crystal  method  remark  electron Schottky barrier [eV]
orthorhombic SrCaSi(100) contacted by hexagonal MoN(10-10)  ML-r²SCAN+rVV10 with HSE06 band edges  this method failed a lab check  0.44
orthorhombic La3TaO7(001) contacted by full-Heusler Co2FeAl(110)  ML-r²SCAN+rVV10 with HSE06 band edges  this method failed a lab check  1.80
rhombohedral RbDyS2(0001) contacted by cubic LaS(100)  ML-r²SCAN+rVV10 with HSE06 band edges  this method failed a lab check; 4f levels left out  2.46
anti-K2NiF4-type Ca4P2O(001) contacted by hexagonal SrPd5(0001), fit 2  ML-r²SCAN+rVV10 with HSE06 band edges  this method failed a lab check  0.77
scheelite-type CaWO4(001) contacted by orthorhombic YSi(111)  ML-r²SCAN+rVV10 with HSE06 band edges  this method failed a lab check  0.65
trigonal SrMg2Sb2(0001) contacted by C49 ZrSi2(010)  ML-r²SCAN+rVV10 with HSE06 band edges  this method failed a lab check  0.43
Cmcm Pd3Te2(010) on P63/mmc BN(0001)  ML-r²SCAN+rVV10 with HSE06 band edges  this method failed a lab check  2.99
cubic NaBr(100) contacted by cubic CoGa(110)  ML-r²SCAN+rVV10 with HSE06 band edges  this method failed a lab check  2.23
cubic BeSe(100) contacted by ζ-Fe2N-type W2C(010)  ML-r²SCAN+rVV10 with HSE06 band edges  this method failed a lab check  1.85
Fm-3m Ag(100) on P-31m PbSb2O6(10-12)  ML-r²SCAN+rVV10 with HSE06 band edges  this method failed a lab check  1.07
orthorhombic K2Se3(100) contacted by tetragonal CoPt(100)  ML-r²SCAN+rVV10 with HSE06 band edges  this method failed a lab check  0.88
monoclinic YNbO4(010) contacted by hexagonal Hf2S(10-10)  ML-r²SCAN+rVV10 with HSE06 band edges  this method failed a lab check  0.61
4H-CdBr2(0001) [4H polytype] contacted by hexagonal NbSe2(0001)  ML-r²SCAN+rVV10 with HSE06 band edges  this method failed a lab check  1.69
orthorhombic MoO3(100) contacted by hexagonal Mg(10-11)  ML-r²SCAN+rVV10 with HSE06 band edges  this method failed a lab check  0.09
Fm-3m YSb(100) on P4/nmm NaMgAs(001), fit 2  ML-r²SCAN+rVV10 with HSE06 band edges  this method failed a lab check  1.18
zinc-blende BN(110) contacted by tetragonal CoSn2(110)  ML-r²SCAN+rVV10 with HSE06 band edges  this method failed a lab check  2.75